Learned estimates of DFT results for real and hypothetical materials (not calculations)

Calculations on NaMgF₃(101) (Pnma)/VSN(100) (P2₁/c) with ML-r²SCAN+rVV10 with HSE06 band edges yield a VBO (film relative to the substrate) of -3.87 eV.